Machine-learning estimates for known or invented materials:

ML-r²SCAN run on YCu3Te3 (Pnnm), at 300 K finished: isotopically pure lattice thermal conductivity = 0.86 W/m-K
ML-r²SCAN+rVV10 run on SnGe2O6 (C2/c) finished: valence-band hole effective mass = 3.7 m_0
an ML model of the study of adsorption in HSE06+D4 (starting from r²SCAN's structures) run on orthorhombic V3NSi (Cmcm), (130)-oriented surface finished: adsorption energy E_ads of OH calculated using HSE06 with the D4 dispersion correction = -1.38 eV
an ML model of a dielectric-dependent hybrid + spin-orbit coupling run on β-Al0.25In0.25Ga1.5O3–β-AlIn0.25Ga0.75O3 heterointerface (substrate: β-Al1.25Ga0.75O3(010)) (remark: this method failed a lab check) finished: conduction band offset ΔEc (positive if lower in the first layer) = 0.67 eV
ML-r²SCAN run on monoclinic CsAgTe3 (C2/c) finished: valence-band hole effective mass = 0.59 m_0
ML-r²SCAN+rVV10 run on rhombohedral KTaWN4 (R-3m), (0001)-oriented surface finished: E_vac − E_VBM = 3.92 eV
ML-r²SCAN+U run on monoclinic BaMn2(PO4)2 (C2) finished: formation enthalpy = -2.70 eV/atom
ML-r²SCAN+rVV10 run on polar orthorhombic hafnia-type ZrO2(210) covered by La(001) (remark: this method failed a lab check) finished: work of separation = 1.73 J/m2
ML-r²SCAN+rVV10 run on triclinic HfSn2O6 (P-1) finished: formation enthalpy = -2.52 eV/atom
ML-r²SCAN run on hexagonal copper indium oxide (P63/mmc), (21-30)-oriented surface finished: surface formation energy = 1.03 J/m2
ML-r²SCAN run on RbMnCl3 (Pnma) finished: shear modulus μ = 13.5 GPa
ML-r²SCAN run on cubic Ti4Mn2N (Fd-3m), (111)-oriented surface finished: surface formation energy = 2.19 J/m2
ML-r²SCAN run on monoclinic YMg3Pd (P21/m) finished: free-carrier plasma frequency = 3.76 eV
ML-HSE06 + spin-orbit coupling run on Al0.25Ga0.75As0.6875Sb0.3125–GaP heterointerface (substrate: In0.625Al0.375As(001)) (remark: this method failed a lab check) finished: conduction band offset ΔEc (positive if lower in the first layer) = -0.21 eV
ML-r²SCAN+rVV10 with HSE06 band edges run on I4/m CsAgO(110) on Pbam PbZrO3(100) finished: valence band offset ΔEv (positive if lower in the substrate) = 0.02 eV
ML-DD-RSH-CAM run on CaFe2O4-type strontium yttrate, Zr dopant on an Y site (Zr(Y)) (remark: further charges may be stable) finished: (+/0) donor level above the valence band = 6.15 eV
ML-r²SCAN+rVV10 run on Al(110)/monolayer SnSe contact finished: rigid work of separation = 1.04 J/m2
ML-r²SCAN run on triclinic SrGa2GeSiO8 (P-1) finished: high-frequency dielectric constant = 2.86
ML-r²SCAN+rVV10 run on Pnma Cr3C2(001) on I-42d SiO2(001) (remark: this method failed a lab check) finished: work of separation = 2.47 J/m2
ML-r²SCAN run on AuPb2–Si(110) interface finished: interfacial energy = 0.78 J/m2
ML-HSEsol run on monoclinic Mg31BeSe31O (Cm) finished: estimated band gap Eg = 3.34 eV
ML-r²SCAN run on monoclinic Tm11S14 (Cm) finished: free-carrier plasma frequency = 2.69 eV
ML-r²SCAN+rVV10 run on hexagonal Ba2Ni2BiSb (P-6m2) finished: shear modulus μ = 23.8 GPa
ML-r²SCAN run on AlZn6Ga2Cu3 (R-3m) finished: shear modulus μ = 39.2 GPa